Estimates only: a machine-learned model predicted what each named method would give, and no value below is a calculation or measurement. Some random noise has been added.

In surrogate r2SCAN+rVV10, the work of separation (relaxed, with the impurity staying on whichever surface gives the lower energy) associated with an overlayer of Bi(0001) on MoN-ended δ-MoN-type MoN(11-20) with 4.5e14 atoms/cm² of F at the buried interface (remark: this method has passed no lab check, and failed one on pairs that react) is 0.7 J/m².
Note on the Re(0001)-on-MgWO4(-111) (wolframite structure) interface carrying an amount of Cr equivalent to 0.58 ML (remark: this method failed a lab check: a work of adhesion's change between two substrates): relaxed work of separation (cost per unit area of detaching the film, with the impurity on the more favourable face) with surrogate r2SCAN+rVV10 is 1.6 J/m².
The table lists the surrogate r2SCAN relaxed adhesion energy (work per area to split the interface, minimized over which surface keeps the impurity) for a layer of Pt(111) on a substrate of baddeleyite-type ZrO2(001) with Cl at a coverage of 0.20 ML sandwiched between them (remark: not checked against measurements) as about 0.1 J/m2.
System: CuAu(101) bonded to cuprite-type Cu2O(111) with Mn at an areal density of 4.3 nm^-2 in between (remark: this method failed a lab check: a work of adhesion's change between two substrates); functional: surrogate r2SCAN+rVV10; interfacial work of separation: 2.26 J/m².
The surrogate r2SCAN+rVV10 data give the relaxed separation work (lower of the values for leaving the impurity on the film or on the substrate) for B-type pentoxide-type Nb2O5(110) covered first with 9.5 atoms of Cl per square nanometre and then with Ir(111) (remark: this method failed a lab check: a work of adhesion's change between two substrates) as 0.31 J/m2.
The surrogate r2SCAN value of the relaxed separation work (lower of the values for leaving the impurity on the film or on the substrate) for ZnO(10-10) (wurtzite structure) coated with Ir(001), with Cl at an areal density of 8.0 nm^-2 at the boundary (remark: not checked against measurements) is 0.2 J/m2.
For reference, the surrogate r2SCAN relaxed adhesion energy (work per area to split the interface, minimized over which surface keeps the impurity) for Ru(0001) on quartz-type GeO2(0001) with B at a dose of 3.6e14 cm^-2 trapped beneath the film (remark: not checked against measurements) is 0.1 J/m².
